| compound | space group | functional | remark | result |
|---|---|---|---|---|
| amorphous Si0.8Mg0.2O1.8 on monolayer MoSe2 | - | ML-r2SCAN with hybrid band edges | a learned potential made the glass; this method failed a lab check | conduction band discontinuity (Si₀.₈Mg₀.₂O₁.₈ minus MoSe₂) 2.4 eV |
| Ni₂Be₃Si | R3m, #160 | ML-r2SCAN meta-GGA | - | estimated bandgap energy 0.0 eV |
| ruthenium (101̄0)/ML antimony telluride contact | - | ML-r2SCAN+rVV10 | - | work of adhesion W_adh for rigid separation 3.5 J m-2 |
| ordered Cs₀.₃₇₅K₀.₆₂₅H | R3̄m, #166 | ML-r2SCAN meta-GGA | without LO-TO splitting | highest Γ-point phonon frequency 852 cm-1 |
| non-crystalline Si₂₄.₅Ba₁₄.₄Mg₄.₈O₃₂N₂₄.₂ | - | ML-r2SCAN+rVV10 | a learned potential made the glass | formation energy relative to the pure elements -2.3 eV atom⁻¹ |
| CaCdS₂ | P6₃/mmc, #194 | ML-r2SCAN meta-GGA | - | formation energy -1.5 eV atom⁻¹ |
| Al0.875Ga0.125As0.0625Sb0.9375/In0.1875Al0.625Ga0.1875Sb on GaSb(001) | - | ML-HSE06 + spin-orbit coupling | this method failed a lab check | valence band step from In₀.₁₈₇₅Al₀.₆₂₅Ga₀.₁₈₇₅Sb to Al₀.₈₇₅Ga₀.₁₂₅As₀.₀₆₂₅Sb₀.₉₃₇₅ -0.2 eV |
| film of P4₂/ncm gold(I) bromide (001) on R3̄c gallium oxide (0001) | - | ML-r2SCAN+rVV10 | this method failed a lab check | work of separation per unit area 0.3 J m-2 |
| Sr2Pt4PdSn3 | P-4m2 | ML-r2SCAN meta-GGA | - | estimated bandgap energy 0.0 eV |
| Sc6In3Ga | P21/m | ML-r2SCAN meta-GGA | - | plasma frequency 1.6 eV |
| non-crystalline In-As-Se (23 at.% As and 7 at.% Se, balance In) | - | ML-r2SCAN with HSE06's shift | a learned potential made the glass; this method failed a lab check | estimated Tauc gap energy ET 0.4 eV |
| Cd₈Ti₇SiTe₂₄(114) | I4/m, #87 | ML-r2SCAN meta-GGA | - | surface energy per unit area 0.3 J m-2 |
| H₂ICl₂ | C2/c, #15 | ML-r2SCAN+rVV10 | - | modulus of elasticity in shear 4.4 GPa |
| YCuO₂(001) | P4̄m2, #115 | ML-r2SCAN+U | - | surface energy per unit area 0.8 J m-2 |
| PdAu₈Al₆ | R3̄, #148 | ML-r2SCAN meta-GGA | - | plasma frequency 5.4 eV |
| In0.3125Al0.6875As0.25Sb0.75/InSb on InP(001) | - | ML-HSE06 + spin-orbit coupling | this method failed a lab check | valence band step from InSb to In₀.₃₁₂₅Al₀.₆₈₇₅As₀.₂₅Sb₀.₇₅ -0.7 eV |